At the ML-r2SCAN+rVV10 level, non-crystalline Zr24.6Hf11.1O50.2N14.1 (remark: a learned potential made the glass) shows a formation energy of -3.20 eV/atom.
At the ML-r2SCAN meta-GGA level, Mg2Cu3In5 (space group No. 72) shows a shear modulus of 22.0 GPa.
At the ML-r2SCAN meta-GGA level, Zr9Sc3In6Ga2Pt16 (space group No. 216) shows a shear modulus of 49 GPa.
At the ML-r2SCAN+rVV10 level, non-crystalline antimony-selenium-sulfur (30 at.% Sb, 11 at.% Se and 59 at.% S) (remark: a learned potential made the glass) shows a formation energy of -0.10 eV/atom.
According to ML-r2SCAN+rVV10, Ce(001) on ZrO2(001) (tetragonal zirconia structure) (remark: this method failed a lab check) has a work of separation of 2.04 J/m².
According to ML-r2SCAN+rVV10, bilayer Zr2PS2 (remark: this method failed a lab check) has a work of separation of 0.327 J/m².
At the ML-r2SCAN meta-GGA level, Eu2SiO3I2 (space group No. 141) (at T = 300 K) shows an isotopically pure lattice thermal conductivity of 1.11 W/(m K).
According to an ML model of a dielectric-dependent hybrid + SOC, the Ba0.5Pb0.5Zr0.5Sn0.5O3/LaScO3 heterojunction, pseudomorphic on LaScO3(001) (remark: this method failed a lab check) has an electron barrier from the first layer into the second of 1.56 eV.
At the ML-r2SCAN+rVV10 level, a Cs5SnAs3(210) slab (space group No. 62) shows an ionization potential of 2.14 eV.
According to ML-HSE06+D3, CaHg3Cd3O6(OH)Cl (space group No. 164) has an estimated band gap of 2.23 eV.
At the ML-r2SCAN meta-GGA level, Hf7Nb4GaSb6 (space group P-62m) shows a plasma frequency of 2.24 eV.
According to ML-r2SCAN+rVV10, ZrS2 monolayer supported on Mg (0001) has a unrelaxed work of separation of 1.10 J/m².